- barium magnesium tetrafluoride (Pm): ML-r2SCAN+U and HSE06 clamped-ion dielectric permittivity ε(∞) 2.18